formula & symmetry & system & theory & remark & result \\
\hline
SbH₄MgBr₃ & P6₃, no. 173 & - & ML-r2SCAN+rVV10 shifted to the HSE06 gap & - & efficiency of an ideal solar cell 0.5 μm thick by direct absorption 0.0 % \\
KGd2TlAgPS7 & R3 & - & ML-r2SCAN shifted to the HSE06 gap & - & birefringence at 589 nm 0.070 \\
LaSnPtIn & P6̄m2, no. 187 & - & ML-r2SCAN & - & states at Fermi level 0.430 per eV per atom \\
MgTiO3 & Cmcm & - & ML-r2SCAN + SOC & - & valence spin splitting coefficient α 0.0000 eV Å \\
Mg₃CrO₆ & R3̄, no. 148 & - & ML-r2SCAN shifted to the HSE06 gap & - & refractive index at 589 nm (across c) 3.12 \\
La₂Zr₂O₇ & C2/m, no. 12 & dysprosium atom occupying a lanthanum lattice site (DyLa), growth conditions giving the lowest defect formation energy & ML-r2SCAN with HSE06 band edges & further charges may be stable & formation energy with Fermi level at valence band top (charge 0) 0.39 eV \\
HfSn₅C₄ & C2/m, no. 12 & - & ML-r2SCAN & - & Young's modulus 92 GPa \\
BaY5B3Pt4 & P4/m & - & ML-r2SCAN & - & volume 20.6 Å³/atom \\
K7Fe2Se8 & P21/c & - & ML-r2SCAN+U & - & electron density of states mass 6.6 m_e \\
Ba₂P₇Br & R3̄m, no. 166 & - & ML-r2SCAN & - & mean phonon frequency 219 cm-1 \\
CoIr₄Ga₅ & P4/mmm, no. 123 & - & ML-r2SCAN & - & resistivity times mean free path along worst axis 23.9 ×10⁻¹⁶ Ω m² \\
Ni₂Cu₃Zn₄ & C2/m, no. 12 & - & ML-r2SCAN & - & largest atomic moment 0.264 μB \\
TiNi₆Al & P4/mmm, no. 123 & - & ML-r2SCAN & - & rms Fermi velocity 2.44 ×10⁵ m/s \\
Ta2NbMo & P4/mmm & - & ML-r2SCAN & - & rms Fermi velocity 5.99 ×10⁵ m/s \\
ScPdPtCu & F4̄3m, no. 216 & - & ML-r2SCAN & - & cohesive energy 5.17 eV/atom \\
TaCo3Ga2 & P4/mmm & - & ML-r2SCAN & - & reflectance (650 nm) 50.4 % \\
Sr7CaIr2O12 & I4/m & - & ML-r2SCAN & - & vibrational free energy (100 K) 48.3 meV/atom \\
WV₂O₅ & Pnma, no. 62 & - & ML-r2SCAN+U & - & lead of parallel spins over the best other order -25 meV per magnetic atom \\
BaAgAs & F4̄3m, no. 216 & - & ML-r2SCAN+rVV10 & - & distance to the next conduction band 1.28 eV \\
Rb₂ZrO₃ & Pnma, no. 62 & - & ML-r2SCAN & - & strongest infrared line's intensity 1242 km/mol \\
Sr3ScRhO6 & I4/m & - & ML-r2SCAN & - & strongest infrared line 489 cm-1 \\
KCuSi₁₀O₂₁ & P2/c, no. 13 & - & ML-r2SCAN + SOC & - & conduction spin splitting 0.0 meV \\
GaSnTaO₆ & P3̄1c, no. 163 & - & ML-r2SCAN + SOC & - & valence spin splitting 0.00 meV \\
LaBa₂Cu & P4/mmm, no. 123 & - & ML-r2SCAN & - & absorption of a small sphere in water (700 to 1350 nm) 7.44 μm²/μm³ \\
Hf2Zr2Ta3Co7Pd2 & P-4m2 & - & ML-r2SCAN & - & cohesive energy with spin-orbit coupling 5.74 eV/atom \\
MgRh₂Zn₂ & P4/mbm, no. 127 & - & ML-r2SCAN & - & reflectance (650 nm) 56.8 % \\
Ta₃TiF & Cmcm, no. 63 & - & ML-r2SCAN & - & states at the Fermi level 0.642 per eV per atom \\
YGe3Al4 & P4/mmm & - & ML-r2SCAN & - & absorption of a small sphere in water (400 to 700 nm) 10.0 μm²/μm³ \\
Mn₄SnBi₃ & P6₃/mmc, no. 194 & - & ML-r2SCAN+rVV10 & - & rms Fermi velocity 6.17 ×10⁵ m/s \\
TbTiCo₃Ge₉ & Fmm2, no. 42 & - & ML-r2SCAN & - & rms Fermi velocity 3.01 ×10⁵ m/s \\
Y₂Rh₃Al & R3̄m, no. 166 & - & ML-r2SCAN+rVV10 & - & formation energy with spin-orbit coupling -0.95 eV/atom \\
Ca₂Y₅Cd₂Bi₅O₂₄ & P1, no. 1 & - & ML-r2SCAN+U & - & mean sound speed 3.37 km/s \\